Estimates, from a fitted model

# ML-estimated Debye temperature [K]; ML-estimated mean atomic volume [Å³ per atom]; ML-estimated bulk modulus K [gigapascals]
Fe6TmGe6: 440, 13.90, 153
Ba4V3O10: 360, 14.78, 91
Ta2V3.2B0.8: 410, 13.98, 216
PrSmGa2Rh: 230, 21.8, 79
Gd3NbO7: 420, 13.64, 132
Sn3Sr: 200, 28.2, 40.4
O4GaSr2: 420, 13.71, 118
Te3Ni: 210, 24.2, 55
LaGe3: 290, 21.6, 67
V3MnGdO11: 390, 13.69, 81
PtSb1.64Sn0.36: 250, 22.7, 131
Si0.95B0.05: 600, 19.33, 97
SnNiP2: 350, 17.18, 99
RuMgGe: 340, 16.01, 116
AlYCo2: 370, 16.09, 110
Al10Ru2Ho: 450, 16.36, 114
Rh2Sm2Ge: 240, 20.3, 103
BNi6W6: 420, 12.43, 313
Ru6Sn6Mn: 300, 17.99, 148
K2Zr3O7: 500, 14.51, 120
cubic V3Sb7 (Im-3m): 250, 20.9, 81
orthorhombic CsCSO (Pnma): 140, 25.0, 14.5
Ir0.2Co0.8O2: 480, 10.04, 143
Tm0.9Y0.1: 190, 30.4, 44.7
Au9MoAl5Mg2Sr: 210, 17.77, 116
orthorhombic AuPbMg (Pnma): 180, 22.9, 64
Hf3Si: 270, 19.61, 135
W6Fe6O: 390, 12.91, 300
thulium pentaphosphide (TmP5): 380, 19.68, 68
Li0.6K0.4S2Au3: 130, 21.8, 30.9
NiSrGe3: 320, 19.12, 77
Ni1.43Ir0.57: 400, 11.98, 237